Sr3Sc2Br2O5 (space group No. 199) (ML-estimated lattice constant a: 4.170 Å)
Importantly, the ML-estimated in-plane lattice constant of Nb3Cl4I4 (No. 164) is 6.46 Å.